formula & space group & system & method & remark & result \\
\hline
BaSn0.25Ti0.75O3–YInO3 heterointerface on AgNbO3(001) & - & - & an ML model of a dielectric-dependent hybrid + SOC & this method failed a lab check & valence band discontinuity ΔEv (positive if higher in BaSn0.25Ti0.75O3) -0.2 eV \\
Fm-3m TaN(100) on P21/m HfSe3(001) & - & - & ML-r2SCAN+rVV10 with HSE06 band edges & this method failed a lab check & electron Schottky barrier 0.2 eV \\
Mg5Zn9Si2BiSb6 & No. 123 & - & ML-r2SCAN meta-GGA & - & estimated energy band gap 0.0 eV \\
Hf20Mg9.1Zr7.3O63.6 glass & - & - & ML-r2SCAN with HSE06's shift & a learned potential made the glass; this method failed a lab check & estimated Tauc gap energy ET 5.4 eV \\
β-Ga2O3–β-AlGaO3 heterointerface on β-Al0.25Ga1.75O3(001) & - & - & an ML model of a dielectric-dependent hybrid + SOC & this method failed a lab check & valence band discontinuity ΔEv (positive if higher in β-Ga2O3) 0.1 eV \\
TiNi2Ga on AlGaSb2(001) & - & - & ML-r2SCAN with HSE06 band edges & this method failed a lab check & electron Schottky barrier 0.4 eV \\
KLiO & No. 129 & - & ML-r2SCAN meta-GGA & - & bulk elastic modulus 45 GPa \\
monolayer HfSe2 on VN(100) & - & - & ML-r2SCAN+rVV10 & - & unrelaxed interfacial cleavage energy 0.6 J/m2 \\
FeSb3O6 & No. 36 & - & ML-r2SCANh & - & E_form -1.4 eV/atom \\
K2SnAs2 & No. 72 & - & ML-r2SCAN and r2SCAN+rVV10 & - & high-frequency dielectric constant 6.2 \\
SiO2/HfO2 (amorphous, oxide dipole layer with Ti/Pb = 75/25) & - & - & ML-r2SCAN meta-GGA & a learned potential made the glass; this method failed a lab check; the HfO2 is largely crystalline & threshold voltage shift -0.30 V \\
1:2 ordered perovskite Ba3MgTa2O9 & - & point defect C_O & ML-DD-RSH-CAM & further charges may be stable & (0/1-) defect level above the top of the valence band 3.9 eV \\
defect spinel Zn2Ti3O8 & - & vanadium dopant on a Ti site & ML-HSE06 hybrid DFT & further charges may be stable & (1+/0) defect level above the top of the valence band 2.3 eV \\
barium-selenium glass (24 at.% Ba and 76 at.% Se) & - & - & ML-r2SCAN meta-GGA & a learned potential made the glass & static dielectric constant 14 \\
SrCo2Ga9 & No. 191 & - & ML-r2SCAN meta-GGA & - & estimated energy band gap 0.0 eV \\
HfZnP & P21/m & - & ML-r2SCAN+rVV10 & - & E_form -0.8 eV/atom \\
IrSn on GaN(10-10) & - & - & ML-r2SCAN with HSE06 band edges & this method failed a lab check & electron Schottky barrier 1.3 eV \\
Cu2SnTe3(101) [Imm2] on Ba2Bi2O5(10-1) [P2_1/c] & - & - & ML-r2SCAN+rVV10 with HSE06 band edges & this method failed a lab check & electron Schottky barrier 0.9 eV \\
Mg3WO6 & No. 148 & vanadium dopant on a W site & ML-r2SCAN with HSE06 band edges & further charges may be stable & (0/1-) defect level above the top of the valence band 1.4 eV \\
Ca0.5Pb0.5HfO3–NaTaO3 heterointerface on NdGaO3(001) & - & - & an ML model of a dielectric-dependent hybrid + SOC & this method failed a lab check & valence band discontinuity ΔEv (positive if higher in Ca0.5Pb0.5HfO3) 1.5 eV \\
In0.5Ga0.5As0.9375P0.0625/Al0.625Ga0.375As0.9375Sb0.0625 on AlP0.3125Sb0.6875(001) & - & - & ML-HSE06 + SOC & this method failed a lab check & valence band discontinuity ΔEv (positive if higher in In0.5Ga0.5As0.9375P0.0625) 0.1 eV \\
Zr2AgSi4 & No. 63 & Ag–Si antisite pair, charge: 0 & ML-r2SCAN meta-GGA & - & formation energy of a pair of neighbouring anti-site defects 1.0 eV \\
Zn2Ga6CuMo2W & No. 156 & - & ML-r2SCAN meta-GGA & - & E_form -0.1 eV/atom \\
C7H7N3O6 & P-1 & (01-1) surface, from the bulk band edges & ML-r2SCAN meta-GGA & - & E_vac − E_VBM 6.5 eV \\